{"compound": "Be4Al7BO16", "space_group": "P1", "system": "V_{Al}, in the growth that favours it most", "method": "ML-r2SCAN with HSE06 band edges", "remark": "further charges may be stable", "defect formation energy at mid-gap [eV]": 0.9}